Machine-learning estimates, not calculations

cubic LaPd3(110) on rhombohedral CdCN2(01-12) / ML-r2SCAN+rVV10 (remark: this method failed a lab check: work of separation) / separation work: 1.2 J m-2
1T-PtTe2(0001) on fcc Co(111) / ML-r2SCAN+rVV10 / separation work: 1.79 J m-2